{"compound": "Ba4In18Sn2MoPd", "space_group": "P4/nmm", "method": "ML-r2SCAN", "Im ε_inter at ħω = 1.5 eV": 32.4}
{"compound": "La2Hf3Te2", "space_group": "I4/mmm", "method": "ML-r2SCAN", "second-order elastic constant C13 [GPa]": 39}
{"compound": "Gd2NiSiO6", "space_group": "Pm", "method": "ML-r2SCAN+U", "volume [Å^3/atom]": 11.8}
{"compound": "Ag2MgCO2S2", "space_group": "Fmm2", "method": "ML-r2SCAN+rVV10 and r2SCAN", "maximum longitudinal piezoelectric strain constant [pC/N]": 10.4}